Predictions of a model fitted to DFT for possibly hypothetical materials (not first-principles results)

ML-r²SCAN run on Al31BiN32 (P-43m) finished: E_f = -1.46 eV atom⁻¹